{"compound": "CeO2(111) (Fm-3m) grown on Mg2Ge(111) (Fm-3m)", "method": "ML-r2SCAN+rVV10", "remark": "this method failed a lab check", "work of separation [J/m²]": 1.20}
{"compound": "YPt3(111) (Pm-3m) grown on CaTe(100) (Fm-3m)", "method": "ML-r2SCAN+rVV10", "remark": "this method failed a lab check", "work of separation [J/m²]": 1.39}
{"compound": "LaSeF(10-10) (P63/mmc) grown on Sr2TiO4(001) (I4/mmm)", "method": "ML-r2SCAN+rVV10", "remark": "this method failed a lab check", "work of separation [J/m²]": 0.58}
{"compound": "P63/mmc La(0001) on P63mc AlP(10-10)", "method": "ML-r2SCAN+rVV10", "remark": "this method failed a lab check", "work of separation [J/m²]": 2.09}
{"compound": "Cu2ZnGeSe4(001) (I-42m) grown on Sc2O3(110) (Ia-3)", "method": "ML-r2SCAN+rVV10", "remark": "this method failed a lab check", "work of separation [J/m²]": 0.79}
{"compound": "NbSi2(0001) (P6222) grown on CuInS2(103) (I-42d)", "method": "ML-r2SCAN+rVV10", "remark": "this method failed a lab check", "work of separation [J/m²]": 1.74}
{"compound": "Fm-3m LiH(100) on I-4 Ni3P(110)", "method": "ML-r2SCAN+rVV10", "remark": "this method failed a lab check", "work of separation [J/m²]": 1.41}
{"compound": "CuInS2(110) (I-42d) grown on La2Si2O7(011) (P21/c)", "method": "ML-r2SCAN+rVV10", "remark": "this method failed a lab check", "work of separation [J/m²]": 0.91}